Lu3BiO3 (C2/m) was studied in ML-r2SCAN, where its hole mass equals 0.262 m_e.
Within ML-r2SCAN+rVV10, CsK2OCl (P4/mmm) is found to have a hole mass of 1.34 m_e.